Surrogate-model predictions

cubic TiN(100)/cubic Co(100) was studied in estimated r2SCAN+rVV10, where its work of separation W_sep equals 2.58 J m⁻².